Estimates from a network trained on simulations.

Formula; Space group; System; Functional; Result
RhGaF6; P-1, No. 2; -; ML-r2SCAN; energy of formation -2.3 eV/atom
Mg6Bi3Sb; R-3, No. 148; (10-11) surface, from the bulk band edges; ML-r2SCAN; ionization energy 4.3 eV